Estimated by a model fitted to DFT

crystal; space group; system; method; remark; result
alpha-Al2O3; R-3c; La on Al's site next to interstitial C; estimated DFT-HSE06; shallow levels aren't counted; transition level above valence band (-1/-2) 5.58 eV
wurtzite beryllium oxide; P63mc; B-Sb pair (B_Be–Sb_Be); estimated DFT-HSE06; shallow levels aren't counted; transition level above valence band (+4/+2) 2.4 eV
rutile tin dioxide; P42/mnm; N-Ti pair (N_O–Ti_Sn); ML-estimated DFT-HSE06; shallow levels aren't counted; transition level above valence band (+2/0) 1.09 eV
zinc-blende Si0.5Ge0.5; -; O-P pair (O_Si–P_Si), an ordered alloy; surrogate DFT-HSE06; shallow levels aren't counted; transition level above valence band (+2/+1) 0.01 eV
4H-SiC; P63mc; Pd on C's site next to interstitial O; estimated DFT-HSE06; shallow levels aren't counted; transition level above valence band (-2/-3) 3.1 eV
rutile (titanium dioxide); -; Sc-Se pair (Sc_Ti–Se_O); surrogate DFT-HSE06; shallow levels aren't counted; transition level above valence band (+5/+3) 0.46 eV
baddeleyite (zirconia); -; Se-Ni pair (Se_O–Ni_i); surrogate DFT-HSE06; shallow levels aren't counted; transition level above valence band (0/-1) 4.94 eV
ordered Hf0.5Zr0.5O2; Pc; Be-Si pair (Be_Hf–Si_Hf), an ordered alloy; estimated DFT-HSE06; shallow levels aren't counted; transition level above valence band (+2/+1) 0.59 eV